Surrogate-model predictions

- R-3m Pt2Te3(0001) on P63/mmc Ru(10-11): ML-predicted r2SCAN+rVV10 work of separation 2.2 J/m²
- hafnium carbide (100) with a chromium(110) overlayer: ML-predicted r2SCAN+rVV10 work of separation 3.2 J/m²
- Nb5Ge3(110) with a V3Sn(110) overlayer: ML-predicted r2SCAN+rVV10 work of separation 5.2 J/m²
- lanthanum fluoride selenide (10-14) with a SrMg(100) overlayer: ML-predicted r2SCAN+rVV10 (remark: this method failed a lab check: work of separation) work of separation 1.3 J/m²
- Fm-3m LaSb(100) on Fd-3m Si(111): ML-predicted r2SCAN+rVV10 (remark: this method failed a lab check: work of separation) work of separation 1.7 J/m²
- indium antimonide (110) with a ZrPtGe(100) overlayer: ML-predicted r2SCAN+rVV10 (remark: this method failed a lab check: work of separation) work of separation 2.1 J/m²
- Ba4As2O(110) with a dinickel silicide (101) overlayer: ML-predicted r2SCAN+rVV10 (remark: this method failed a lab check: work of separation) work of separation 1.2 J/m²
- Ru7B3(0001) with a Pm(0001) overlayer: ML-predicted r2SCAN+rVV10 work of separation 4.4 J/m²
- calcium chloride (110) with an argon(110) overlayer: ML-predicted r2SCAN+rVV10 work of separation 0.1 J/m²
- sodium sulfide (111) with a titanium diboride (10-11) overlayer: ML-predicted r2SCAN+rVV10 (remark: this method failed a lab check: work of separation) work of separation 0.7 J/m²
- V3S(100) with a titanium carbide (100) overlayer: ML-predicted r2SCAN+rVV10 work of separation 3 J/m²
- I41md NbP(001) on P-421m BaS3(101): ML-predicted r2SCAN+rVV10 (remark: this method failed a lab check: work of separation) work of separation 3 J/m²